{"compound": "amorphous Te67Mo21Si12 oxide", "method": "ML-r²SCAN with HSE06's shift", "remark": "a learned potential made the glass; this method failed a lab check", "estimated Eg (Tauc) [eV]": 3.5}
{"compound": "Zr3Se2S4", "space_group": "P-1", "method": "ML-r²SCAN+rVV10", "hole effective mass mh* [m₀]": 0.6}
{"compound": "K12Li18Be5O20", "space_group": "Aem2", "system": "O migration by the vacancy mechanism, charge: -2, path: the easiest", "method": "ML-r²SCAN on a learned potential's paths", "migration barrier Em [eV]": 1.1}
{"compound": "Ra2SbAmO6", "space_group": "C2/m", "method": "ML-r²SCAN", "hole effective mass mh* [m₀]": 3.1}
{"compound": "La8PtZn2", "space_group": "C2/m", "system": "(10-1)-oriented surface", "method": "ML-r²SCAN", "surface energy γ [J/m²]": 0.8}
{"compound": "Ta7V7Si16O44", "space_group": "P4mm", "method": "ML-r²SCAN+U", "hole effective mass mh* [m₀]": 6}
{"compound": "La2Ga6Se3SO4F8", "space_group": "C2/c", "system": "O vacancy, under the most favorable growth conditions for the defect", "method": "ML-r²SCAN with HSE06 band edges", "remark": "further charges may be stable", "defect formation enthalpy with the Fermi energy at midgap [eV]": 1.2}
{"compound": "SrPt2", "space_group": "Fd-3m", "method": "ML-r²SCAN", "bulk modulus B0 [GPa]": 132}
{"compound": "SrZn2Ga4Ag14O", "space_group": "P-1", "method": "ML-r²SCAN", "bare plasma frequency ωpl [eV]": 4.4}
{"compound": "2L-ZrSiI", "method": "ML-r²SCAN+rVV10", "remark": "this method failed a lab check", "interfacial work of separation [J/m²]": 0.32}
{"compound": "In0.125Ga0.875As0.5625P0.4375/ZnMgS (56.25% Zn), pseudomorphic on GaAs(110)", "method": "ML-HSE06 + spin-orbit coupling", "remark": "this method failed a lab check", "valence band discontinuity ΔEv (positive if higher in In0.125Ga0.875As0.5625P0.4375) [eV]": 1.8}
{"compound": "CaSrOS", "space_group": "Pmmn", "system": "Y atom occupying a Ca lattice site", "method": "an ML model of the study of a defect (r²SCAN, against HSE06's band edges)", "remark": "further charges may be stable", "defect formation energy at mid-gap under the most favorable growth conditions [eV]": -1.1}
{"compound": "MgTi6MnNi3O20", "space_group": "Pc", "method": "ML-HSE06", "estimated E_gap [eV]": 1.3}
{"compound": "alpha-ammonium dinitramide ((NH4)(N3O4))", "method": "ML-r²SCAN", "high-frequency dielectric constant": 2.6}
{"compound": "Y3AgAl8", "space_group": "P3m1", "method": "ML-r²SCAN", "bare plasma frequency ωpl [eV]": 3.2}
{"compound": "a-Be0.8Y0.2O1.1 on a ML WSe2 substrate", "method": "ML-r²SCAN with hybrid band edges", "remark": "a learned potential made the glass; this method failed a lab check", "conduction band offset (Be0.8Y0.2O1.1 relative to WSe2) [eV]": 2.9}